Values estimated by a neural network (not calculations).

P4/mmm MnPd(110) on Pbcm PbO(100)
functional: ML-r2SCAN+rVV10
remark: this method failed a lab check
interfacial work of separation: 0.8 J m-2

HfSi/amorphous HfSiO<sub>4</sub>, interfacial oxygen 7 nm⁻²
functional: ML-r²SCAN
remark: a learned potential made the glass
work per unit area to separate the interface without relaxation: 2.0 J m-2

Cu9Al2Bi (P4/mmm)
functional: ML-r²SCAN
predicted VBM–CBM gap: 0.0 eV

EuKSiS<sub>4</sub>(02-3) surface (P-1, No. 2)
functional: ML-vdW-DF3-opt2
work function: 5.3 eV

Zr3Al6B3C8 (R-3m), (0001) surface
functional: ML-r²SCAN
work function: 3.7 eV

CdLu/amorphous ZrO<sub>2</sub>
functional: ML-r²SCAN
remark: a learned potential made the glass
work per unit area to separate the interface without relaxation: 3.6 J m-2

amorphous Al74La26 oxynitride with 52% N
functional: ML-r2SCAN+rVV10
remark: a learned potential made the glass
mass density (ρ): 4.3 g/cc

MnCaF<sub>6</sub> (R-3m, No. 166)
functional: ML-r2SCAN+U
electron effective mass m*: 3 m_e

glassy Mg<sub>0.82</sub>La<sub>0.18</sub>O<sub>0.676</sub>N<sub>0.276</sub>
functional: an ML model of a learned potential
mass density (ρ): 3.8 g/cc

bilayer ScPS4
functional: ML-r2SCAN+rVV10
remark: this method failed a lab check
work of adhesion: 0.23 J m-2

PdCuCs<sub>4</sub>IBrCl<sub>12</sub> (P-1, No. 2)
functional: ML-r2SCAN+rVV10
hole effective mass: 5 m_e

GaEr<sub>7</sub>Na<sub>24</sub>Br<sub>48</sub> (P-1, No. 2)
functional: ML-r2SCAN+rVV10
B<sub>0</sub>: 20 GPa

glassy 76Ta<sub>2</sub>O<sub>5</sub>-24K<sub>2</sub>O (mol%)
functional: ML-r2SCAN+rVV10
remark: a learned potential made the glass
mass density (ρ): 6.7 g/cc

FrRbKAs (Pm)
functional: ML-r²SCAN
electron effective mass m*: 0.17 m_e

monoclinic YCuTeS (P21/c, No. 14), Er incorporated on the Cu sublattice
functional: ML-r2SCAN with HSE06 band edges
remark: further charges may be stable; 4f levels left out
charge-state transition level (+/0) referenced to the VBM: 1.1 eV

RhNiTcCrV<sub>2</sub>B<sub>4</sub> (Pmm2, No. 25)
functional: ML-r²SCAN
B<sub>0</sub>: 280 GPa

In<sub>3</sub>ScO<sub>6</sub>(010) surface (P2<sub>1</sub>/m, No. 11)
functional: ML-RPBE
E<sub>ads</sub>(H) from RPBE: -0.6 eV

Al<sub>2</sub>MgC<sub>2</sub> (P3m1, No. 156)
functional: ML-r²SCAN
formation energy: -0.1 eV atom⁻¹

amorphous Si52Ta37Sc11 oxide
functional: an ML model of a learned potential
mass density (ρ): 4.2 g/cc

InNb<sub>3</sub>C<sub>2</sub>(0001) surface (P6<sub>3</sub>/mmc, No. 194)
functional: ML-RPBE
E<sub>ads</sub>(H) from RPBE: -1.0 eV

Ca2BeN2 (C2/m), neutral N vacancy, N-rich
functional: ML-r²SCAN
defect formation enthalpy ΔH<sub>f</sub>: 3.3 eV

glassy Si<sub>0.62</sub>K<sub>0.3</sub>Ta<sub>0.08</sub>O<sub>0.489</sub>N<sub>0.734</sub>
functional: ML-r2SCAN+rVV10
remark: a learned potential made the glass
formation energy per atom: -1.7 eV atom⁻¹

WRh3 (P63/mmc)
functional: ML-PBEsol + SOC
electron-phonon resistivity at 300 K: 22 μΩ-cm

Ba2Zn3In5 (Ibam), (010) surface
functional: ML-r²SCAN
work function: 3.6 eV

HfCa<sub>6</sub>O<sub>8</sub> (Fm-3m, No. 225), Co<sub>Ca</sub> center
functional: an ML model of the study of a defect (r2SCAN, against HSE06's band edges)
remark: further charges may be stable
defect formation energy E<sub>f</sub> (E<sub>F</sub> at midgap, most favorable chemical potentials): 0.9 eV

ordered CuIn<sub>0.5</sub>Al<sub>0.5</sub>Te<sub>2</sub> (I-42m, No. 121)
functional: ML-r²SCAN
electron effective mass m*: 0.17 m_e

Ni<sub>2</sub>W (Immm, No. 71)
functional: ML-r²SCAN
predicted VBM–CBM gap: 0.0 eV

PtTlCs<sub>5</sub>I<sub>4</sub>Cl<sub>6</sub> (Fm-3m, No. 225), at 300 K
functional: ML-r2SCAN+rVV10
lattice thermal conductivity κ<sub>l</sub> in the absence of isotopic disorder: 0.3 W/m-K

SrGe/diamond(110) contact
functional: ML-r2SCAN with HSE06 band edges
remark: this method failed a lab check
E<sub>c</sub> − E<sub>F</sub> at the interface: 3.9 eV

As<sub>4</sub>SrO<sub>8</sub> (P-1, No. 2)
functional: ML-r²SCAN
formation energy: -1.6 eV atom⁻¹

Au(100)/1L PbI<sub>2</sub> contact
functional: ML-r2SCAN+rVV10 with HSE06 band edges
remark: this method failed a lab check
E<sub>c</sub> − E<sub>F</sub> at the interface: 0.2 eV

RbDyS2 (R-3m), N on S's site, in the growth that favours it most
functional: ML-r2SCAN+rVV10 with HSE06 band edges
remark: further charges may be stable
formation energy (E<sub>F</sub> = E<sub>g</sub>/2): 1.6 eV